Surrogate-model predictions for possibly hypothetical materials (not simulated directly)

Calculations on a two-layer Cu2Te5 slab with ML-r²SCAN+rVV10 (remark: this method failed a lab check) yield a work of adhesion of 0.440 J/m2.